Machine-learning estimates for possibly hypothetical materials (not simulated directly).

Fd-3m Lu2Ti2O7 (100) with a Pa-3 MgSe2 (110) overlayer | ML-r2SCAN+rVV10 with HSE06 band edges | VBO (MgSe2 relative to Lu2Ti2O7): 2.30 eV
P63/mmc BN (0001) with a Pnma LaInO3 (100) overlayer | ML-r2SCAN+rVV10 with HSE06 band edges | VBO (LaInO3 relative to BN): -0.47 eV
F-43m GaN (110) with an I-42m Cu2ZnGeSe4 (101) overlayer | ML-r2SCAN+rVV10 with HSE06 band edges | VBO (Cu2ZnGeSe4 relative to GaN): 1.46 eV
I-42d ZnSnSb2 (110) with a Pn-3m Cu2O (110) overlayer | ML-r2SCAN+rVV10 with HSE06 band edges | VBO (Cu2O relative to ZnSnSb2): -0.92 eV
Cmc21 HfGeTe4 (010) with an Immm Na2PtO2 (010) overlayer | ML-r2SCAN+rVV10 with HSE06 band edges | VBO (Na2PtO2 relative to HfGeTe4): -0.70 eV
Fddd Ag2SeO4 (011) with an I-42d AgAlSe2 (110) overlayer | ML-r2SCAN+rVV10 with HSE06 band edges | VBO (AgAlSe2 relative to Ag2SeO4): 1.14 eV
P63mc MgTe (11-20) with a Cmc21 Bi2SiO5 (100) overlayer | ML-r2SCAN+rVV10 with HSE06 band edges | VBO (Bi2SiO5 relative to MgTe): -2.00 eV
Cmcm Sr3Sn2O7 (100) with a Fm-3m RbH (100) overlayer | ML-r2SCAN+rVV10 with HSE06 band edges | VBO (RbH relative to Sr3Sn2O7): 0.50 eV
R-3m NaN3(01-12) on F-43m GaAs(100) | ML-r2SCAN+rVV10 with HSE06 band edges | VBO (NaN3 relative to GaAs): -2.60 eV
P63/mmc Zr2N2S(0001) on Fd-3m Si(111), fit 2 | ML-r2SCAN+rVV10 with HSE06 band edges | VBO (Zr2N2S relative to Si): -0.85 eV
P21/c As2S3 (010) with a P63/mmc MoS2 (0001) overlayer | ML-r2SCAN+rVV10 with HSE06 band edges | VBO (MoS2 relative to As2S3): 0.55 eV
Fm-3m MgO(100) on Pnma CaTiO3(001) | ML-r2SCAN+rVV10 with HSE06 band edges | VBO (MgO relative to CaTiO3): 0.80 eV
P21/c SrBiO3 (10-1) with a Fm-3m CdO (100) overlayer | ML-r2SCAN+rVV10 with HSE06 band edges | VBO (CdO relative to SrBiO3): -0.84 eV
P63/mmc MoTe2 (0001) with a Pm-3m CsHgF3 (100) overlayer | ML-r2SCAN+rVV10 with HSE06 band edges | VBO (CsHgF3 relative to MoTe2): -0.89 eV
Pmc21 AlInN2 (100) [wurtzite (11-20)] with an I4/mmm Ba4Sb2O (001) overlayer | ML-r2SCAN+rVV10 with HSE06 band edges | VBO (Ba4Sb2O relative to AlInN2): 1.56 eV
P-4m2 AlInP2 (001) [zincblende (100)] with a P21/c As2S3 (010) overlayer | ML-r2SCAN+rVV10 with HSE06 band edges | VBO (As2S3 relative to AlInP2): -1.24 eV
Fm-3m K2S(110) on I4/mmm CsAuCl3(112) | ML-r2SCAN+rVV10 with HSE06 band edges | VBO (K2S relative to CsAuCl3): 0.34 eV
I4/mcm RbN3 (001) with a P4/nmm BaHCl (001) overlayer | ML-r2SCAN+rVV10 with HSE06 band edges | VBO (BaHCl relative to RbN3): 0.54 eV
Fm-3m Li2O (111) with a P63mc CdS (10-10) overlayer | ML-r2SCAN+rVV10 with HSE06 band edges | VBO (CdS relative to Li2O): 0.15 eV
P63/mmc MoSe2(0001) on I4/mmm Ba4As2O(001) | ML-r2SCAN+rVV10 with HSE06 band edges | VBO (MoSe2 relative to Ba4As2O): -0.82 eV
Fd-3m Si (100) with a P-62m CaAgP (10-10) overlayer, lattice match 3 | ML-r2SCAN+rVV10 with HSE06 band edges | VBO (CaAgP relative to Si): 0.68 eV
R-3m Ba3P2O8 (0001) with a P63/mmc MoS2 (0001) overlayer | ML-r2SCAN+rVV10 with HSE06 band edges | VBO (MoS2 relative to Ba3P2O8): 0.07 eV
Fm-3m KCl(100) on C2/c Lu2SiO5(20-1) | ML-r2SCAN+rVV10 with HSE06 band edges | VBO (KCl relative to Lu2SiO5): -0.81 eV
R-3m B6As (10-11) with a P63/mmc BN (0001) overlayer | ML-r2SCAN+rVV10 with HSE06 band edges | VBO (BN relative to B6As): 0.51 eV